Machine-learning estimates, not calculations

Compound, System, Method, Remark, Result
β-SiC, silver replacing a carbon atom next to boron substituting for carbon, surrogate HSE06, shallow levels aren't counted, thermodynamic charge transition level (0/-1) from the valence band 1.38 eV
zinc-blende CdTe, Be on Cd's site next to P on Cd's site, ML-estimated HSE06, -, charge-neutral pair binding energy 0.14 eV